ML estimates for real and hypothetical materials (not first-principles results).

[ML-r2SCAN] La2Pd6In in P-3m1, (0001) surface plane: E_vac − E_F = 3.68 eV
[ML-HSE06 on a learned potential's paths] Y2GaRhO6 in Pnma, O vacancy diffusion, ion charge: -2, path: the easiest: diffusion barrier = 0.79 eV
[ML-r2SCAN] Br impurity in Ni at T = 450 K: free energy of solute segregation to grain boundaries = -1.30 eV
[ML-r2SCAN] melt-quenched amorphous tantalum boron oxynitride (Ta0.94B0.06O1.993N0.298) (remark: a learned potential made the glass): ε_s = 20.0